Surrogate-model predictions

compound & space group & case & theory & remark & result \\
\hline
Y2O3 & Ia-3 & interstitial P diffusion, bixbyite, charge +3 & ML-estimated HSE06 & - & migration barrier 1.84 eV \\
rutile GeO2 & P42/mnm & Sb on the Ge sublattice immediately neighbouring La substituting for Ge & ML-predicted HSE06 & shallow levels aren't counted & (+1/0) level measured from the valence band maximum 0.57 eV \\
wurtzite AlN & P63mc & Zn on Al's site next to Zr on Al's site & ML-HSE06 & - & reaction energy gain for Zn_Al(-1) + Zr_Al(0) → Zn_Al–Zr_Al(-1) 0.18 eV \\
InGaZnO4 & - & P_int, q = +3, ordered crystalline & surrogate r2SCAN & - & migration barrier 1.73 eV \\
rock-salt MgO & - & Al_Mg substitutional defect adjacent to Co at an interstitial site & ML-HSE06 & - & pair binding energy (Al_Mg(+1) + Co_i(+2) → Al_Mg–Co_i(+3)) -0.72 eV \\
anatase TiO2 & - & nearest-neighbor pair of zirconium on the titanium site and substitutional indium on the titanium sublattice & surrogate HSE06 & - & binding energy (positive if they attract) (between neutral defects) -0.02 eV \\
zinc-blende GaAs & - & complex of the Ni-on-Ga substitution and the Ga-on-As substitution at nearest-neighbour separation & surrogate HSE06 & - & binding energy (positive if they attract) (Ga_As(+1) + Ni_Ga(-1) → Ga_As–Ni_Ga(0)) 0.96 eV \\
SiC & P63mc & vacancy-mediated Sc diffusion, 4H, on Si's site, paired with a vacancy of Si, charge -2 & surrogate r2SCAN & - & activation energy for migration 3.63 eV \\
diamond cubic Si & Fd-3m & missing Si atom next to a N atom at an interstitial site & estimated HSE06 & - & defect-pair binding energy for v_Si(-1) + N_i(0) → v_Si–N_i(-1) 2.76 eV \\
monoclinic ZrO2 & - & extra N atom between lattice sites directly beside substitutional In on the Zr site & ML-predicted HSE06 & - & binding energy (Fermi level at the conduction band's bottom) -0.27 eV \\
molybdenite (MoS2) & P63/mmc & interstitial Fe adjacent to O at a site normally held by S & ML-estimated HSE06 & - & association energy for O_S(0) + Fe_i(0) → O_S–Fe_i(0) 0.17 eV \\
monoclinic HfO2 & - & Lu on Hf's site next to a vacancy of Hf & ML-HSE06 & - & pair binding energy (Lu_Hf(-1) + v_Hf(+1) → Lu_Hf–v_Hf(0)) 0.6 eV \\
alpha-Al2O3 & - & Mg on Al's site next to interstitial Fe & ML-HSE06 & - & binding energy (positive if they attract) (Mg_Al(-1) + Fe_i(0) → Mg_Al–Fe_i(-1)) 0.21 eV \\
diamond & - & nearest-neighbor pair of interstitial C and a Zn atom occupying a C site & surrogate HSE06 & shallow levels aren't counted & position of the -1/-2 level above the VBM 4.18 eV \\
LiTaO3 & - & Ni atom at an interstitial site in the +3 charge state, rhombohedral & estimated HSE06 & - & migration barrier 2.14 eV \\
wurtzite GaN & - & S atom occupying a N site beside substitutional Br on the N sublattice & ML-estimated HSE06 & - & binding energy (positive if they attract) (Fermi level at the conduction band's bottom) -0.01 eV \\
rutile SnO2 & - & Nb atom occupying a Sn site beside As on the Sn site & ML-estimated HSE06 & - & energy gain upon As_Sn(-1) + Nb_Sn(+1) → As_Sn–Nb_Sn(0) 0.91 eV \\
HfZrO4 & Pc & B on Hf's site next to F on O's site, an ordered alloy & surrogate HSE06 & - & pair binding energy (B_Hf(-1) + F_O(+1) → B_Hf–F_O(0)) 0.83 eV \\
beta-Si3N4 & - & V_Si vacancy beside a Sr atom occupying a Si site & ML-predicted HSE06 & - & energy released by the reaction Sr_Si(-1) + v_Si(-2) → Sr_Si–v_Si(-3) 1.5 eV \\
rhombohedral LaAlO3 & R-3c & Y_La-V_O complex & estimated HSE06 & - & binding energy (positive if they attract) (Y_La(0) + v_O(+1) → Y_La–v_O(+1)) 0.02 eV \\
wurtzite ZnO & - & As on O moving with a neighbouring V_O in the +1 charge state & surrogate r2SCAN & - & kinetic barrier to long-range diffusion 1.91 eV \\
wurtzite BeO & - & interstitial Nb atoms, q = +5 & ML-predicted HSE06 & - & migration barrier 3.29 eV \\
bixbyite In2O3 & Ia-3 & Hf on the In sublattice with a vacancy on the In sublattice as its nearest neighbour & surrogate HSE06 & shallow levels aren't counted & +1/-2 ionization level above the VBM 1.74 eV \\
bulk 2H-WSe2 & - & substitutional Ag on the W site in the first coordination shell of H at an interstitial site & ML-HSE06 & shallow levels aren't counted & transition level above valence band (-1/-2) 1.09 eV \\